Estimates for ideal, clean interfaces

- film of cubic RhSi(111) on cubic ThN(111): estimated r2SCAN+rVV10 ideal work of separation (W<sub>sep</sub>) 4.47 J/m2
- film of cubic MgAu(111) on hexagonal ZnS(0001)B: estimated r2SCAN+rVV10 (remark: this method failed a lab check: work of separation) ideal work of separation (W<sub>sep</sub>) 1.36 J/m2
- P63/mmc Re(10-10) on Fm-3m HfO2(111): estimated r2SCAN+rVV10 (remark: this method failed a lab check: work of separation) ideal work of separation (W<sub>sep</sub>) 1.41 J/m2
- film of tetragonal MoO<sub>2</sub>(100) on cubic SrF<sub>2</sub>(111): estimated r2SCAN+rVV10 (remark: this method failed a lab check: work of separation) ideal work of separation (W<sub>sep</sub>) 0.47 J/m2
- film of cubic Ag<sub>2</sub>O(110) on tetragonal SnO<sub>2</sub>(100): estimated r2SCAN+rVV10 ideal work of separation (W<sub>sep</sub>) 1 J/m2
- film of tetragonal HfH<sub>2</sub>(112) on orthorhombic Ag<sub>2</sub>BaSnS<sub>4</sub>(001): estimated r2SCAN+rVV10 (remark: this method failed a lab check: work of separation) ideal work of separation (W<sub>sep</sub>) 1.59 J/m2
- film of fcc Ag(110) on cubic ZnGa<sub>2</sub>O<sub>4</sub>(111): estimated r2SCAN+rVV10 (remark: this method failed a lab check: work of separation) ideal work of separation (W<sub>sep</sub>) 1.75 J/m2
- P63/mmc Ti2AlN(0001) on Fd-3m LaRu2(111): estimated r2SCAN+rVV10 ideal work of separation (W<sub>sep</sub>) 3.03 J/m2
- film of tetragonal Y<sub>2</sub>BiO<sub>2</sub>(001) on rock-salt ErAs(100): estimated r2SCAN+rVV10 ideal work of separation (W<sub>sep</sub>) 1.75 J/m2
- film of hexagonal MgB<sub>2</sub>(10-11) on fcc Au(100): estimated r2SCAN+rVV10 ideal work of separation (W<sub>sep</sub>) 2.49 J/m2
- Sb(0001) on RhSi(001) (FeSi structure): estimated r2SCAN+rVV10 (remark: this method has passed no lab check, and failed one on pairs that react) separation work 1.19 J/m2
- film of orthorhombic TiGe<sub>2</sub>(001) on tetragonal LuPO<sub>4</sub>(110): estimated r2SCAN+rVV10 (remark: this method failed a lab check: work of separation) ideal work of separation (W<sub>sep</sub>) 0.61 J/m2